ML-PBEsol+SOC gives Gd₅IrTe₄ (I4/m, #87) a phonon-limited resistivity at 300 K of 94 μΩ cm.
ML-DFT (r2SCAN) predicts that Ba₃Cu₄RhSr₅ (I4/m, #87) has a phonon-limited resistivity at 300 K of 57 μΩ cm.
ML-DFT (r2SCAN) gives B₆Ca₃Mn₄Ni₂ (I4/mmm, #139) a phonon-limited resistivity at 300 K of 41 μΩ cm.
ML-DFT (r2SCAN) predicts that BaNPPd (P4/nmm, #129) has a phonon-limited resistivity at 300 K of 40 μΩ cm.